Learned estimates of DFT results for real and hypothetical materials (not simulated directly).

- interface between largely disordered TiTl and a-HfO2: ML-r2SCAN (remark: a learned potential made the glass; this method failed a lab check) gate electrode EWF 3.68 eV